Estimates, from a fitted model

Columns: ML-estimated bandgap [eV]; ML-estimated elastic modulus E [GPa]; ML-estimated volume per atom V₀ [Å³/atom]
La2CdTe4 is 1.23 46.5 34.4
CsSrPO4 is 7.21 66 16.22
K1.2Cs0.8ZnGe3S8 is 3.25 32.5 26.0
ClMnO3 is 2.99 32.9 15.98
ZnMn0.2Al0.8SbTe is 1.48 61 27.9
Rb3Ce2ErTe6 is 1.91 35.9 38.9
RbGdZnTe3 is 2.04 31.5 34.4
AgCl0.3Br0.7 is 2.62 22.4 23.3
SiZn2Cu2Ga8O18 is 3.20 181 10.64
CdSi0.05Sn0.95As2 (I-42d) is 0.31 64 27.5
Mo0.98Nb0.02Te2 is 0.92 69 25.0
Sn0.9Ca0.1S is 1.21 48.2 24.6
SrGdCuSe0.05Te2.95 is 1.32 51 29.4
Ga1.65Cu0.24Se2.76 is 1.84 61 24.1
Dy4Te3Se4 is 0.97 62 28.2
SnH8I4O4 is 2.53 16.2 18.19